formula & space group & functional & remark & result \\
\hline
Pnma IrSi(010) on Fm-3m YB12(111) & - & ML-r2SCAN+rVV10 & - & minimum atom–atom distance between film and substrate 2.02 angstrom \\
orthorhombic Ca₂Au₃As & Fmmm & ML-r2SCAN & probably metallic, and in good metals electrons carry most of the heat & minimum lattice contribution to the thermal conductivity 0.461 W/(m K) \\
triclinic Rb₃Rh₃Sn₄O₁₄ & P1 & ML-r2SCAN & - & maximum longitudinal piezoelectric strain constant 5.6 pC/N \\
orthorhombic K₂YV₅O₁₅ & Cmmm & ML-r2SCAN & - & Ranganathan–Ostoja-Starzewski anisotropy index 1.31 \\
orthorhombic ordered BaLiAs₀.₂₅P₀.₇₅ & Pnma & ML-r2SCAN shifted to the HSE06 gap & - & optical anisotropy Δn in the long-wavelength limit 0.066 \\
monoclinic NaCa₂ScSb₂N₆ & C2/m & ML-r2SCAN+rVV10 shifted to the HSE06 gap & - & optical anisotropy Δn in the long-wavelength limit 0.171 \\
orthorhombic CaBaHfO₄ & Imma & ML-r2SCAN & - & Fröhlich α (holes) 4.7 \\
orthorhombic Tb₆Co₂Ga & Immm & ML-r2SCAN & 4f moments left out & logarithmic derivative of the magnetic moment with respect to volume 5.03 \\
delafossite PtCoO₂(011̄2)/c-BN(100) junction & - & ML-r2SCAN+rVV10 & - & dipole potential step across the interface -0.48 eV \\
tetragonal Zr₂VGa₂ & P4/mbm & ML-r2SCAN & probably metallic, and in good metals electrons carry most of the heat & minimum lattice contribution to the thermal conductivity 1.02 W/(m K) \\
monoclinic ZnAu₂F₁₂ & C2 & ML-r2SCAN+rVV10 & - & estimated hydrostatic deformation potential of the gap (dE_g/dlnV) 0.86 eV \\
Cs3K4Rb7Sn6Hg2Sb10 & Cm & ML-HSE06 & - & estimated band-gap energy (incl. SOC) 0.92 eV \\